ML estimates for known or invented materials (not first-principles results)

Crystal	Symmetry	Case	Method	Remark	Trap level Et − Ev (−/0) [eV]
RbSmP4O12	C2/c	O vacancy	ML-HSE06	further charges may be stable; 4f levels left out	6.3
Na2LiInAs2	No. 64	As vacancy defect (Vac_As)	ML-r²SCAN+rVV10 with HSE06 band edges	further charges may be stable	1.1
CaAl2Te4	No. 125	substitutional Mn on the Al site (Mn_Al)	ML-HSE06	further charges may be stable	0.3
wurtzite-derived Zn3MoN4	-	N vacancy defect (Vac_N)	ML-DD-RSH-CAM	further charges may be stable	2.9